Crystal & Space group & System & Theory & Remark & Result \\
\hline
CsYP2S7 & P-4m2, #115 & - & ML-r2SCAN+rVV10 & - & CBM effective mass 1.11 mₑ \\
Fr3CoSF12 & Pm, #6 & - & ML-r2SCAN+rVV10 & - & formation energy from the elements -2.43 eV/atom \\
Hg2GaSe3Br & P21, #4 & temperature: 300 & ML-r2SCAN+rVV10 & - & isotopically pure average lattice thermal conductivity at 300 K (r2SCAN, BTE) 0.47 W m-1 K-1 \\
a-(SiO2)0.42(ZrO2)0.346(Al2O3)0.142(B2O3)0.093 & - & - & ML-r2SCAN+rVV10 & a learned potential made the glass & Young's modulus E 85 GPa \\
rubidium cobalt trifluoride & R3m, #160 & - & ML-r²SCAN & - & estimated VBM–CBM gap 1.74 eV \\
Ba3Tc2TeO9 & I4/mmm & - & ML-r²SCAN & - & static dielectric constant κ 35.7 \\
Ba3Pt8In & R3m & - & ML-r²SCAN & - & estimated VBM–CBM gap 0.00 eV \\
interface between Pb(111) and WSi2(101) & - & - & ML-r2SCAN+rVV10 & this method failed a lab check & W_sep 1.43 J/m2 \\